ML-r2SCAN+rVV10 with HSE06 band edges gives Pd(001) deposited on Ta2O5(100) (B-type pentoxide type) an n-type Schottky barrier of 1.1 eV.